{"formula": "RhTe2/Si(110) stack, with Se segregated at the interface", "xc": "ML-r2SCAN with HSE06 band edges", "remark": "this method failed a lab check", "electron injection barrier [eV]": 0.4}
{"formula": "TiC on GaSb(001)", "xc": "ML-r2SCAN with HSE06 band edges", "remark": "this method failed a lab check", "electron injection barrier [eV]": 0.3}
{"formula": "Ni3Ge/Cd2SeTe(110) stack", "xc": "ML-r2SCAN with HSE06 band edges", "remark": "this method failed a lab check", "electron injection barrier [eV]": -0.1}
{"formula": "ReO3/Si(110) stack", "xc": "ML-r2SCAN with HSE06 band edges", "remark": "this method failed a lab check", "electron injection barrier [eV]": 0.5}
{"formula": "Nb2Se3 on Si(110), with segregated Zn", "xc": "ML-r2SCAN with HSE06 band edges", "remark": "this method failed a lab check", "electron injection barrier [eV]": 0.4}
{"formula": "PtSn on O-terminated diamond(001)", "xc": "ML-r2SCAN with HSE06 band edges", "remark": "this method failed a lab check", "electron injection barrier [eV]": 3.1}
{"formula": "Zr3Ir on AlSb(001)", "xc": "ML-r2SCAN with HSE06 band edges", "remark": "this method failed a lab check", "electron injection barrier [eV]": 0.8}
{"formula": "Nb3Ga on Si(001), with segregated As", "xc": "ML-r2SCAN with HSE06 band edges", "remark": "this method failed a lab check", "electron injection barrier [eV]": 0.3}
{"formula": "YB12/CdS(10-10) stack", "xc": "ML-r2SCAN with HSE06 band edges", "remark": "this method failed a lab check", "electron injection barrier [eV]": 0.0}
{"formula": "ErPt2/GaN(000-1) stack", "xc": "ML-r2SCAN with HSE06 band edges", "remark": "this method failed a lab check; 4f levels left out", "electron injection barrier [eV]": 0.4}
{"formula": "Ti2Cu3/Ga2AsP(001) stack", "xc": "ML-r2SCAN with HSE06 band edges", "remark": "this method failed a lab check", "electron injection barrier [eV]": 0.9}
{"formula": "YCu2/Si(111) stack", "xc": "ML-r2SCAN with HSE06 band edges", "remark": "this method failed a lab check", "electron injection barrier [eV]": 0.3}